Estimates, from a fitted model

# ML-estimated elastic constant C13 [GPa]; ML-estimated total thermal conductivity [W m⁻¹ K⁻¹]; ML-estimated heat of formation [eV/at.]; ML-estimated Debye temperature [K]; ML-estimated shear modulus G [gigapascals]
hexagonal aluminum iodide (Al₃I) (#194): 22.9 19.4 -0.26 248 18.9
barium ruthenium silicide (BaRu₂Si₂): 45.0 16.9 -0.66 294 49.7
EuF₄Li: 51 3.55 -3.86 357 33.1
terbium mercury bromide (Tb₂HgBr₇): 14.5 0.51 -1.81 126 8.7
B₂P₅Sn: 35.0 10.1 -0.24 430 54
iron sulfide (FeS₆): 12.7 3.25 -0.18 245 12.4
As₀.₂₅Bi₀.₇₅: 28.1 5.2 0.00 139 15.9
F2: 2.73 2.33 -0.22 157 3.52